Machine-learning estimates for possibly hypothetical materials (not simulated directly):

Calculations on Ni3OCl5 (P21) with ML-HSE06 yield an estimated band-gap energy of 2.40 eV.
Calculations on CaOs4Bi12 (Im-3) with ML-r2SCAN yield a plasma energy ħω_p of 2.01 eV.
Calculations on Cu2Cs3I5 (Pnma) with ML-HSE06 yield an estimated band-gap energy of 3.81 eV.
With ML-r2SCAN+rVV10, we obtain for P21/m ZrTe3(001) on R-3c AlF3(11-20) (remark: this method failed a lab check) a work of separation per unit area of 0.19 J/m^2.
Calculations on As2Te3 (R-3m) with ML-r2SCAN+rVV10 yield a direction-averaged coefficient of linear thermal expansion (CLTE) at 300 K of 18.8 10⁻⁶/K.
With ML-r2SCAN+rVV10, we obtain for the hexagonal LaCu2(10-11)/orthorhombic Ag2BaSnS4(010) interface (remark: this method failed a lab check) a work of separation per unit area of 1.70 J/m^2.
With ML-r2SCAN, we obtain for a neutral missing B atom (V_B) in LiBC (P63/mmc) (B-rich) a defect formation energy of 5.23 eV.
Calculations on In2AuAgO4 (P-6m2) with ML-GW (G0W0 from HSE06) yield an estimated band-gap energy of 1.11 eV.